Estimates, from a fitted model

ML-estimated θ_D [K]:
SrAl3Ag, 343
Tl2Se3 (thallium(III) selenide), 125
ReBH5C5ClO4, 257
SrPt2.59PPd0.41, 196
RbAlW2O8 (rubidium aluminum tungstate), 297
TaGeS2, 274
Co2O7Os2, 450
NiCuPtRhPd, 306
Nb0.86Ti0.14, 272
Lu0.9Sc0.1MnSi, 344
CoAg, 279
LaGa2Ni3, 354
Sr2CuTe0.67W0.33O6, 398
LiGa2, 307
LaGe2Pt, 281
Ta0.9016Sb0.0784Ti0.98V0.04C2, 657
Co2.5Fe0.5O4, 512
Al13La, 439
PtPd2Si2, 296
Ga0.9In0.1P [F-43m, #216], 419
Mn3Si2I6, 137
Sr2Mn3P2O2, 309
PdPrSi3 [I4mm, #107], 385
PmS, 273